Surrogate-model predictions

| Crystal | Space group | Case | Method | Result |
|---|---|---|---|---|
| wurtzite ZnO | P6$_3$mc, no. 186 | (Br$_{\mathrm{O}}$ + S$_{\mathrm{O}}$) complex | ML-HSE06 | pairing energy (Fermi level at the conduction band minimum, energy cost of separating the pair) -0.02 eV |
| wurtzite GaN | P6$_3$mc, no. 186 | (Y$_{\mathrm{Ga}}$ + V$_{\mathrm{N}}$) complex | ML-HSE06 | pairing energy ((Y$_{\mathrm{Ga}}$-V$_{\mathrm{N}}$)$^{0}$ formed from Y$_{\mathrm{Ga}}^{0}$ + V$_{\mathrm{N}}^{0}$, energy cost of separating the pair) 0.85 eV |
| alpha-Al2O3 | R-3c | In on Al's site next to Mg on Al's site | estimated HSE06 | pairing energy ((In$_{\mathrm{Al}}$-Mg$_{\mathrm{Al}}$)$^{0}$ formed from In$_{\mathrm{Al}}^{0}$ + Mg$_{\mathrm{Al}}^{0}$, energy cost of separating the pair) 0.16 eV |
| monoclinic ZrO$_2$ | P2$_1$/c, no. 14 | (Ga$_{\mathrm{Zr}}$ + Na$_{\mathrm{i}}$) complex | estimated HSE06 | pairing energy (neutral pair from neutral constituents, energy cost of separating the pair) 5.16 eV |
| wurtzite BeO | - | (La$_{\mathrm{Be}}$ + V$_{\mathrm{Be}}$) complex | estimated HSE06 | pairing energy (Fermi level in the middle of the gap, energy cost of separating the pair) 2.18 eV |
| zincblende AlAs | F-43m, no. 216 | (F$_{\mathrm{i}}$ + H$_{\mathrm{i}}$) complex | ML-predicted HSE06 | pairing energy ((F$_{\mathrm{i}}$-H$_{\mathrm{i}}$)$^{0}$ formed from F$_{\mathrm{i}}^{-}$ + H$_{\mathrm{i}}^{+}$, energy cost of separating the pair) 1.07 eV |
| zincblende GaP | - | (S$_{\mathrm{P}}$ + Fe$_{\mathrm{i}}$) complex | ML-estimated HSE06 | pairing energy (neutral pair from neutral constituents, energy cost of separating the pair) 0.07 eV |
| quartz (SiO$_2$) | P3$_2$21, no. 154 | (F$_{\mathrm{O}}$ + Cu$_{\mathrm{i}}$) complex | ML-HSE06 | pairing energy ((F$_{\mathrm{O}}$-Cu$_{\mathrm{i}}$)$^{2-}$ formed from F$_{\mathrm{O}}^{-}$ + Cu$_{\mathrm{i}}^{-}$, energy cost of separating the pair) 0.07 eV |
| cubic Y2O3 | Ia-3 | N on O's site next to Se on O's site | ML-HSE06 | pairing energy ((N$_{\mathrm{O}}$-Se$_{\mathrm{O}}$)$^{-}$ formed from N$_{\mathrm{O}}^{-}$ + Se$_{\mathrm{O}}^{0}$, energy cost of separating the pair) 0.12 eV |
| 2H-MoS$_2$ | P6$_3$/mmc, no. 194 | (Be$_{\mathrm{Mo}}$ + Mn$_{\mathrm{Mo}}$) complex | ML-HSE06 | pairing energy (Fermi level at the conduction band minimum, energy cost of separating the pair) -0.28 eV |
| HfZrO$_4$ | Pc, no. 7 | (S$_{\mathrm{O}}$ + F$_{\mathrm{i}}$) complex, an ordered alloy | ML-HSE06 | pairing energy ((S$_{\mathrm{O}}$-F$_{\mathrm{i}}$)$^{-}$ formed from S$_{\mathrm{O}}^{0}$ + F$_{\mathrm{i}}^{-}$, energy cost of separating the pair) 0.51 eV |
| zincblende InP | F-43m, no. 216 | (Hf$_{\mathrm{In}}$ + N$_{\mathrm{i}}$) complex | ML-predicted HSE06 | pairing energy (neutral pair from neutral constituents, energy cost of separating the pair) 1.35 eV |
| monoclinic HfO$_2$ | P2$_1$/c, no. 14 | (La$_{\mathrm{Hf}}$ + Na$_{\mathrm{Hf}}$) complex | estimated HSE06 | pairing energy ((La$_{\mathrm{Hf}}$-Na$_{\mathrm{Hf}}$)$^{0}$ formed from La$_{\mathrm{Hf}}^{0}$ + Na$_{\mathrm{Hf}}^{0}$, energy cost of separating the pair) 0.99 eV |
| h-BN | P6$_3$/mmc, no. 194 | (In$_{\mathrm{B}}$ + O$_{\mathrm{N}}$) complex | ML-predicted HSE06 | pairing energy ((In$_{\mathrm{B}}$-O$_{\mathrm{N}}$)$^{0}$ formed from In$_{\mathrm{B}}^{0}$ + O$_{\mathrm{N}}^{0}$, energy cost of separating the pair) 3.07 eV |
| tetragonal SrTiO3 | I4/mcm | Be on Ti's site next to Mn on Ti's site | ML-predicted HSE06 | pairing energy (Fermi level at the conduction band minimum, energy cost of separating the pair) -0.19 eV |
| zinc-blende ZnSe | F-43m | Si on Zn's site next to Ta on Zn's site | ML-HSE06 | pairing energy ((Si$_{\mathrm{Zn}}$-Ta$_{\mathrm{Zn}}$)$^{3+}$ formed from Si$_{\mathrm{Zn}}^{2+}$ + Ta$_{\mathrm{Zn}}^{+}$, energy cost of separating the pair) -0.55 eV |
| bixbyite In$_2$O$_3$ | - | (Al$_{\mathrm{In}}$ + Be$_{\mathrm{In}}$) complex | estimated HSE06 | pairing energy (neutral pair from neutral constituents, energy cost of separating the pair) 0.15 eV |
| diamond-cubic Ge | Fd-3m, no. 227 | (H$_{\mathrm{i}}$ + Na$_{\mathrm{i}}$) complex | ML-HSE06 | pairing energy ((H$_{\mathrm{i}}$-Na$_{\mathrm{i}}$)$^{0}$ formed from H$_{\mathrm{i}}^{-}$ + Na$_{\mathrm{i}}^{+}$, energy cost of separating the pair) 0.84 eV |
| cubic diamond (C) | - | (V$_{\mathrm{C}}$ + Cr$_{\mathrm{i}}$) complex | surrogate HSE06 | pairing energy ((V$_{\mathrm{C}}$-Cr$_{\mathrm{i}}$)$^{0}$ formed from V$_{\mathrm{C}}^{-}$ + Cr$_{\mathrm{i}}^{+}$, energy cost of separating the pair) 7.61 eV |
| rutile (TiO$_2$) | - | (Zn$_{\mathrm{Ti}}$ + Li$_{\mathrm{i}}$) complex | ML-estimated HSE06 | pairing energy (Fermi level in the middle of the gap, energy cost of separating the pair) 0.3 eV |
| rutile GeO$_2$ | P4$_2$/mnm, no. 136 | (Ge$_{\mathrm{O}}$ + Be$_{\mathrm{i}}$) complex | ML-predicted HSE06 | pairing energy ((Ge$_{\mathrm{O}}$-Be$_{\mathrm{i}}$)$^{6+}$ formed from Ge$_{\mathrm{O}}^{4+}$ + Be$_{\mathrm{i}}^{2+}$, energy cost of separating the pair) -2.06 eV |
| rhombohedral LaAlO$_3$ | - | (K$_{\mathrm{Al}}$ + Re$_{\mathrm{La}}$) complex | ML-HSE06 | pairing energy ((K$_{\mathrm{Al}}$-Re$_{\mathrm{La}}$)$^{+}$ formed from K$_{\mathrm{Al}}^{2-}$ + Re$_{\mathrm{La}}^{3+}$, energy cost of separating the pair) 1.72 eV |
| 4H-SiC | - | (B$_{\mathrm{Si}}$ + N$_{\mathrm{Si}}$) complex | surrogate HSE06 | pairing energy ((B$_{\mathrm{Si}}$-N$_{\mathrm{Si}}$)$^{2-}$ formed from B$_{\mathrm{Si}}^{-}$ + N$_{\mathrm{Si}}^{-}$, energy cost of separating the pair) -0.19 eV |
| α-SnO | P4/nmm, no. 129 | (K$_{\mathrm{Sn}}$ + Zr$_{\mathrm{Sn}}$) complex | ML-estimated HSE06 | pairing energy ((K$_{\mathrm{Sn}}$-Zr$_{\mathrm{Sn}}$)$^{-}$ formed from K$_{\mathrm{Sn}}^{-}$ + Zr$_{\mathrm{Sn}}^{0}$, energy cost of separating the pair) -0.01 eV |
| β-Ga$_2$O$_3$ | C2/m, no. 12 | (Fe$_{\mathrm{Ga}}$ + Si$_{\mathrm{Ga}}$) complex | ML-estimated HSE06 | pairing energy (neutral pair from neutral constituents, energy cost of separating the pair) 0.86 eV |
| beta-Si$_3$N$_4$ | P6$_3$/m, no. 176 | complex formed by interstitial Li and interstitial vanadium | ML-predicted HSE06 | pairing energy ((Li$_{\mathrm{i}}$-vanadium$_{\mathrm{i}}$)$^{-}$ formed from Li$_{\mathrm{i}}^{-}$ + vanadium$_{\mathrm{i}}^{0}$, energy cost of separating the pair) 1.58 eV |
| w-AlN | - | (Hf$_{\mathrm{Al}}$ + W$_{\mathrm{Al}}$) complex | estimated HSE06 | pairing energy ((Hf$_{\mathrm{Al}}$-W$_{\mathrm{Al}}$)$^{3+}$ formed from Hf$_{\mathrm{Al}}^{+}$ + W$_{\mathrm{Al}}^{2+}$, energy cost of separating the pair) -0.92 eV |
| Si-I | - | (V$_{\mathrm{Si}}$ + Be$_{\mathrm{i}}$) complex | surrogate HSE06 | pairing energy (Fermi level at the valence band maximum, energy cost of separating the pair) 1.32 eV |
| rutile SnO$_2$ | - | (Be$_{\mathrm{Sn}}$ + Sr$_{\mathrm{Sn}}$) complex | ML-HSE06 | pairing energy ((Be$_{\mathrm{Sn}}$-Sr$_{\mathrm{Sn}}$)$^{2-}$ formed from Be$_{\mathrm{Sn}}^{-}$ + Sr$_{\mathrm{Sn}}^{-}$, energy cost of separating the pair) 1.4 eV |
| ZnTe | F-43m | P on Te's site next to interstitial F | ML-estimated HSE06 | pairing energy (neutral pair from neutral constituents, energy cost of separating the pair) 1.12 eV |
| InGaZnO$_4$ | P2/m, no. 10 | (Sb$_{\mathrm{In}}$ + F$_{\mathrm{i}}$) complex, an ordered alloy | ML-HSE06 | pairing energy ((Sb$_{\mathrm{In}}$-F$_{\mathrm{i}}$)$^{2+}$ formed from Sb$_{\mathrm{In}}^{2+}$ + F$_{\mathrm{i}}^{0}$, energy cost of separating the pair) -0.02 eV |
| 2H-WS2 | P63/mmc | Cl on S's site next to Mg on W's site | ML-estimated HSE06 | pairing energy ((Cl$_{\mathrm{S}}$-Mg$_{\mathrm{W}}$)$^{-}$ formed from Cl$_{\mathrm{S}}^{+}$ + Mg$_{\mathrm{W}}^{2-}$, energy cost of separating the pair) 1.82 eV |